Surrogate-model predictions

palladium diantimonide (110)/OsAl<sub>2</sub>(101) by estimated r²SCAN+rVV10 (remark: this method failed a lab check: work of separation) => work of separation 2.54 J/m²
dinickel silicide (101) (Co2Si structure)–silver(001) interface by estimated r²SCAN+rVV10 (remark: this method has passed no lab check, and failed one on pairs that react) => work of separation 2.54 J/m²
Im-3m Na(100) on I4/mmm TaNi2(112) by estimated r²SCAN+rVV10 => work of separation 1.29 J/m²
Cu<sub>3</sub>Al(021)/nickel monoboride (010) by estimated r²SCAN+rVV10 => work of separation 2.82 J/m²
Ce(001) on Pd2Si(0001) (Fe2P structure) by estimated r²SCAN+rVV10 (remark: this method has passed no lab check, and failed one on pairs that react) => work of separation 3.25 J/m²
platinum silicide (011) (MnP structure)–aluminum(001) interface by estimated r²SCAN+rVV10 (remark: this method has passed no lab check, and failed one on pairs that react) => work of separation 2.19 J/m²
Zr<sub>5</sub>Al<sub>3</sub>C(10-10)/lanthanum yttrium oxide (100) by estimated r²SCAN+rVV10 (remark: this method failed a lab check: work of separation) => work of separation 1.92 J/m²
titanium(III) oxide (11-20)/germanium selenide (100) by estimated r²SCAN+rVV10 (remark: this method failed a lab check: work of separation) => work of separation 0.59 J/m²
tungsten mononitride (10-10)/ditantalum boride (001) by estimated r²SCAN+rVV10 => work of separation 4.24 J/m²
nickel subsulfide (10-11)/NbAu<sub>2</sub>(11-20) by estimated r²SCAN+rVV10 => work of separation 2.4 J/m²
iridium monosilicide (011) (MnP structure)–platinum(111) interface by estimated r²SCAN+rVV10 (remark: this method has passed no lab check, and failed one on pairs that react) => work of separation 3.56 J/m²
TmAu(110)/chromium aluminum carbide (10-10) by estimated r²SCAN+rVV10 => work of separation 2.17 J/m²
lanthanum oxychloride (001) (matlockite structure)–CuAu(101) interface by estimated r²SCAN+rVV10 (remark: this method failed a lab check: a work of adhesion's change between two substrates) => work of separation 0.46 J/m²
BaNb<sub>7</sub>O<sub>9</sub>(001)/cadmium(10-11) by estimated r²SCAN+rVV10 => work of separation 0.85 J/m²
Pt<sub>2</sub>Si<sub>3</sub>(0001)/chromium dioxide (101) by estimated r²SCAN+rVV10 => work of separation 2.41 J/m²
zirconium trialuminide (001)/CuMnAs(001) by estimated r²SCAN+rVV10 => work of separation 3.11 J/m²